# ML estimates for possibly hypothetical materials

monoclinic La5Cu2Au5 (C2/m) by ML-r²SCAN → total DOS at the Fermi energy 0.68 per eV per atom
orthorhombic V12WSi3 (Pmmm) by ML-r²SCAN → total DOS at the Fermi energy 0.96 per eV per atom